Surrogate-model predictions

According to ML-HSE06, the O_i defect immediately neighbouring the Se-on-O substitution in bixbyite In2O3 (space group Ia-3) (remark: shallow levels aren't counted) has a charge transition level (+5/+2) below the conduction band minimum of 1.86 eV.
At the estimated HSE06 level, Zr in place of one Ga atom next to a F_i interstitial in zinc-blende GaP (remark: shallow levels aren't counted) shows a depth of the +2/0 level below the CBM of 2.21 eV.
According to surrogate HSE06, As substituting for Sn next to a H interstitial in cassiterite (SnO2) (remark: shallow levels aren't counted) has a (+2/0) level measured from the valence band maximum of 2.1 eV.
At the ML-predicted HSE06 hybrid DFT level, W on Ga's site next to interstitial vanadium (V, which isn't a vacancy) in CuAu-I ordered InGaAs2 (space group P-4m2) (an ordered alloy) shows a pair binding energy for W_Ga⁺ + vanadiumᵢ⁺ + e⁻ → (W_Ga-vanadiumᵢ)⁺ (isolated defects minus complex) of 0.3 eV.
At the surrogate HSE06 level, substitutional Zn on the C site directly beside Sb on the C sublattice in 4H-SiC (space group P63mc) shows a complex binding energy for total charge +1 of 0.71 eV.
According to surrogate HSE06, the Ba_Al-Zr_Al complex in α-Al2O3 has a binding energy evaluated at mid-gap of 0.9 eV.
At the surrogate r2SCAN level, B interstitial with charge -1 in HfO2 (monoclinic) shows a migration barrier of 1.76 eV.
According to estimated HSE06, F substituting for O paired with interstitial Li in alpha-SnO (space group P4/nmm) has a binding energy with pair and constituents neutral of -0.18 eV.